Estimates for ideal, clean interfaces

Sc(0001) on MoC(10−10) (tungsten carbide structure) / ML-r2SCAN+rVV10 (remark: this method has passed no lab check, and failed one on pairs that react) / reversible work per unit area to separate the interface into two free surfaces: 5.33 J m-2